Estimated by a model fitted to DFT

{"formula": "Pm-3n Nb3Sn(110) on I4/mmm TiGa3(112)", "xc": "ML-estimated r²SCAN+rVV10", "work of separation [J/m²]": 4.15}
{"formula": "Sn (110) (I41/amd) on top of Al (100) (Fm-3m)", "xc": "ML-estimated r²SCAN+rVV10", "work of separation [J/m²]": 1.34}
{"formula": "LaSn3 (100) (Pm-3m) on top of YOF (0001) (R-3m)", "xc": "ML-estimated r²SCAN+rVV10", "remark": "this method failed a lab check: work of separation", "work of separation [J/m²]": 0.64}
{"formula": "La (001) on a Ti-terminated Ti2AlC (0001) (211 MAX structure) substrate", "xc": "ML-estimated r²SCAN+rVV10", "remark": "this method has passed no lab check, and failed one on pairs that react", "work of separation [J/m²]": 2.52}
{"formula": "Rh (111) on a SrF2 (110) (fluorite structure) substrate", "xc": "ML-estimated r²SCAN+rVV10", "remark": "this method failed a lab check: a work of adhesion's change between two substrates", "work of separation [J/m²]": 0.56}
{"formula": "K (111) (Im-3m) on top of LaRu2 (100) (Fd-3m)", "xc": "ML-estimated r²SCAN+rVV10", "work of separation [J/m²]": 1.01}
{"formula": "ZrMo2 (110) (Fd-3m) on top of Ti2AlN (0001) (P63/mmc)", "xc": "ML-estimated r²SCAN+rVV10", "work of separation [J/m²]": 4.31}
{"formula": "Pbcn MgNb2O6(100) on R-3c InF3(01-12)", "xc": "ML-estimated r²SCAN+rVV10", "work of separation [J/m²]": 1.03}
{"formula": "SrTl (110) (Pm-3m) on top of MgSiAs2 (101) (I-42d)", "xc": "ML-estimated r²SCAN+rVV10", "remark": "this method failed a lab check: work of separation", "work of separation [J/m²]": 1.4}
{"formula": "Cmcm TaB(010) on Cmcm CaTi2O4(021)", "xc": "ML-estimated r²SCAN+rVV10", "work of separation [J/m²]": 3.86}
{"formula": "Ca (111) on an YPO4 (100) (zircon structure) substrate", "xc": "ML-estimated r²SCAN+rVV10", "remark": "this method failed a lab check: a work of adhesion's change between two substrates", "work of separation [J/m²]": 1.06}
{"formula": "FeGa3 (001) (P42/mnm) on top of Ba3P4 (100) (Fdd2)", "xc": "ML-estimated r²SCAN+rVV10", "work of separation [J/m²]": 1.87}
{"formula": "TiSi2 (010) (Cmcm) on top of TmMg (100) (Pm-3m)", "xc": "ML-estimated r²SCAN+rVV10", "work of separation [J/m²]": 3.26}
{"formula": "R-3m SrSn2As2(0001) on Pm-3m TmAu(100)", "xc": "ML-estimated r²SCAN+rVV10", "work of separation [J/m²]": 1.68}
{"formula": "Mo3Ga (100) (Pm-3n) on top of Ir (110) (Fm-3m)", "xc": "ML-estimated r²SCAN+rVV10", "work of separation [J/m²]": 5.76}
{"formula": "ZrRu (100) (Pm-3m) on top of HfMo2 (100) (Fd-3m)", "xc": "ML-estimated r²SCAN+rVV10", "work of separation [J/m²]": 5.19}
{"formula": "InGaAs2 (100) (P-4m2) [zincblende (110)] on top of RbSmS2 (0001) (R-3m)", "xc": "ML-estimated r²SCAN+rVV10", "work of separation [J/m²]": 0.21}
{"formula": "HoTl (100) (Pm-3m) on top of Y2BiO2 (101) (I4/mmm)", "xc": "ML-estimated r²SCAN+rVV10", "work of separation [J/m²]": 2.26}
{"formula": "LaOCl (001) (P4/nmm) on top of CdS (110) (F-43m)", "xc": "ML-estimated r²SCAN+rVV10", "work of separation [J/m²]": 0.4}
{"formula": "P21/m HfSe3(10-1) on Fm-3m ZrO2(110)", "xc": "ML-estimated r²SCAN+rVV10", "work of separation [J/m²]": 0.85}
{"formula": "PaN (111) (Fm-3m) on top of SiC (100) (F-43m)", "xc": "ML-estimated r²SCAN+rVV10", "remark": "this method failed a lab check: work of separation", "work of separation [J/m²]": 5.37}
{"formula": "NbN (10-10) (P-6m2) on top of Pr2O2S (0001) (P-3m1)", "xc": "ML-estimated r²SCAN+rVV10", "remark": "this method failed a lab check: work of separation", "work of separation [J/m²]": 1.01}
{"formula": "ScSi (111) (Cmcm) on top of Y3GaO6 (110) (Cmc21)", "xc": "ML-estimated r²SCAN+rVV10", "remark": "this method failed a lab check: work of separation", "work of separation [J/m²]": 1.12}
{"formula": "Mo3Al2C (100) (P4132) on top of Ag2BaGeS4 (001) (I-42m)", "xc": "ML-estimated r²SCAN+rVV10", "remark": "this method failed a lab check: work of separation", "work of separation [J/m²]": 2.23}